Surrogate-model predictions

{"formula": "monoclinic hafnium(IV) oxide", "case": "Lu_Hf–Si_O", "xc": "estimated HSE06", "binding energy (positive if they attract) (Lu_Hf(-1) + Si_O(+2) → Lu_Hf–Si_O(+1)) [eV]": 0.9}